1. AlBa₂ [P6₃/mmc, hexagonal], neutral Ba vacancy, Ba-rich: ML-r²SCAN ΔEf 0.98 eV
2. BPS₄ [I222, orthorhombic], In on the B site: ML-DD-RSH-CAM (remark: further charges may be stable) trap level Et − Ev (0/-1) 3.35 eV
3. La27CrMo17 [P1], (001) surface: ML-r²SCAN γ_surf 0.71 J/m²
4. Ge₂Hf₃Si₂Ti(100) surface [P4₂nm, tetragonal]: ML-r²SCAN work function 4.21 eV
5. BaLaPd₄Si₄ [P4/mmm, tetragonal]: ML-r²SCAN estimated bandgap energy 0.00 eV
6. Al₄BaSe₇ [Pc, monoclinic]: ML-HSE06 estimated bandgap energy 3.45 eV
7. PbS₃Zr [Pnma, orthorhombic]: ML-r²SCAN conduction-band effective mass 0.93 m_0
8. K₂Po₄RbV [I4̄2m, tetragonal]: ML-r2SCAN+rVV10 formation energy from the elements -0.71 eV/atom